Surrogate-model predictions

formula  system  functional  result
polar orthorhombic HfO2  Al_Hf-Mo_Hf pair  surrogate HSE06  neutral complex dissociation energy 2.56 eV
4H-SiC  As at a Si site next to substitutional Ta on the C sublattice  surrogate HSE06  binding energy for E_F pinned at the conduction band's bottom 1.37 eV